Surrogate-model predictions

Crystal  Method  W_sep [J m-2]
tetragonal BaTiO3 (110)/Si (110) stack  surrogate r2SCAN+rVV10  1.9